Estimated by a model fitted to DFT

[estimated HSE06] HfZrO4 [Pc], Y on Hf's site next to interstitial Mn, an ordered alloy: charge-conserving binding energy for Y_Hf(-1) + Mn_i(+4) → Y_Hf–Mn_i(+3) = 0.88 eV